Estimates for ideal, clean interfaces

Formula & Theory & Remark & Work of separation W_sep [J m⁻²] \\
\hline
P42/n Zr3Si(100) on Pm-3m CuAu3(100) & estimated r²SCAN+rVV10 & - & 3.73 \\
Mo(110)/V2C(111) (ζ-Fe2N type) & estimated r²SCAN+rVV10 & this method has passed no lab check, and failed one on pairs that react & 4.52 \\
P63/mmc Ru2B3(10-12) on Pm-3m Pd3Sn(100) & estimated r²SCAN+rVV10 & - & 4.22 \\
Mo(110)/NiSi2(110) (fluorite type) & estimated r²SCAN+rVV10 & this method has passed no lab check, and failed one on pairs that react & 4.35 \\
I4/mcm KInTe2(100) on R-3m RbLaS2(0001) & estimated r²SCAN+rVV10 & - & 0.21 \\
P4/nmm TaMoN(001) on Imm2 Cu2GeTe3(101) & estimated r²SCAN+rVV10 & - & 1.19 \\
P63/mmc La(0001) on F-43m AlP(111)B & estimated r²SCAN+rVV10 & this method failed a lab check: work of separation & 2.41 \\
C2/m Ni3Sn4(100) on Pm-3n Nb3Sn(100) & estimated r²SCAN+rVV10 & - & 3.5 \\